Estimates, from a fitted model

For each compound: ML-estimated band gap [eV]; ML-estimated polycrystalline Young's modulus [GPa]; ML-estimated formation enthalpy [eV/atom]; ML-estimated melting point T_m [K]
CsSbP$_{2}$Se$_{6}$, 2.10, 22, -0.46, 806
Gd$_{2}$GeO$_{5}$ (P2$_{1}$/c), 5.49, 130, -3.2, 2089
Al$_{0.01}$Ga$_{0.99}$N, 3.38, 280, -0.75, 2306
K$_{2}$BaAl$_{2}$Te$_{5}$, 2.49, 27, -1.2, 1125
Sr$_{2}$Zn$_{0.85}$Ni$_{0.15}$TeO$_{6}$, 4.10, 130, -2.3, 1772
LiEuTiS$_{4}$, 1.27, 61, -1.7, 1219
CuTe(PSe$_{3}$)$_{2}$, 1.34, 27, -0.14, 707
Li$_{4}$MnS$_{8}$ (F$\bar{4}$3m), 1.99, 52, -0.9, 833
La$_{2.95}$Ce$_{0.05}$Cu$_{0.81}$SnS$_{7}$, 2.26, 73, -1.8, 1549
LiGa$_{0.74}$In$_{0.26}$Te$_{2}$, 1.85, 32, -0.70, 938
Y$_{0.55}$Ga$_{0.45}$N, 3.06, 170, -1.3, 1895
Li6AsS5Cl, 2.93, 39, -1.2, 994
Bi$_{8}$Te$_{7}$S$_{4.75}$Se$_{0.25}$, 0.30, 48, -0.23, 908
YPSe4, 1.94, 41, -1.0, 1173
Ag$_{3}$MoO$_{4}$F (Pnma), 3.03, 27, -1.2, 884
BaAu1.2Sm0.8O4, 2.24, 110, -2.2, 1705
AgTb₀.₉₉Sb₀.₀₁S₂, 2.17, 68, -1.5, 1471
Zn$_{3}$Bi$_{6}$Se$_{10}$I, 0.89, 42, -0.45, 1050
Sc2Ir3N4O3, 1.06, 230, -1.1, 1699
Cs₂SnHgTe₄, 1.11, 20, -0.68, 900
Sn3P0.9As0.1O5F, 3.45, 34, -1.9, 879
Cs$_{2}$AgBiBr$_{5.8}$I$_{0.2}$, 2.17, 23, -1.2, 814
PdPb$_{0.94}$S$_{0.02}$O$_{1.98}$, 1.25, 63, -0.9, 1306
S$_{0.7}$Sb$_{0.3}$, 1.75, 36, -0.21, 735
Ca$_{2}$BSbO$_{6}$, 4.28, 170, -2.8, 1989
Sc$_{2}$Sn$_{2}$O$_{7}$, 4.73, 270, -2.9, 2127
Br$_{2.9}$Cl$_{0.1}$CdRb, 3.98, 25, -1.5, 737
Cs$_{2}$VAgSe$_{4}$, 1.41, 19, -0.9, 995
LaBeMg$_{2}$As$_{3}$O$_{8}$, 4.26, 100, -2.4, 1325
HfSn0.2Ge0.8Te4, 0.49, 46, -0.58, 1187
AgAs$_{2}$, 0.76, 63, 0.01, 877
Li2ZrV2Zn2S10, 1.22, 55, -1.2, 1228